Formula, Symmetry, Case, Theory, Remark, Result
copper hydroxyfluoride (Cu(OH)F), P2_1/c, "(010) surface, from the bulk band edges", ML-DFT-HSE06, -, ionisation energy 7.67 eV
non-crystalline Ga7Ge9As25Te6S53, -, -, an ML model of a learned potential, -, ρ 3.30 g/cm^3
amorphous Sn81Ge19 oxide, -, -, ML-r2SCAN+rVV10, a learned potential made the glass, ρ 6.17 g/cm^3
amorphous Si87Co13 oxide, -, -, ML-DFT-r2SCAN, a learned potential made the glass, static relative permittivity 4.20
strontium metaantimonate (SrSb2O6), P-31m, V_O defect, ML-DFT-HSE06, further charges may be stable, (1-/0) charge transition level above the VBM 4.59 eV
"tantalum nitride (10-11) [P-6m2] on orthorhombic calcium scandate (001), lattice match 2", -, -, ML-r2SCAN+rVV10 with HSE06 band edges, this method failed a lab check, Schottky barrier Φn 0.94 eV
non-crystalline 65.8Bi2O3-9.6La2O3-14SiO2-10.5BaO (mol%), -, -, ML-r2SCAN+rVV10, a learned potential made the glass, ρ 7.54 g/cm^3
Ca1 F5 Ga1, P2_12_12_1, -, ML-r2SCAN and r2SCAN+rVV10, -, static dielectric constant 6.48
Br1 Mg2 Sb1, I-42d, -, ML-DFT-r2SCAN, -, modulus of rigidity 8.2 GPa
orthorhombic Ti9Se2(010)/tetragonal dizirconium silicide (001) interface, -, -, ML-r2SCAN+rVV10, this method failed a lab check, separation work 2.99 J/m^2
Sr3CaO4, C2, -, ML-r2SCANh, without LO-TO splitting, highest-frequency Γ mode without LO–TO splitting 441 1/cm
Mg3Al3In3Te13WSe, P-1, -, ML-r2SCAN+rVV10, -, CBM effective mass 1.94 m₀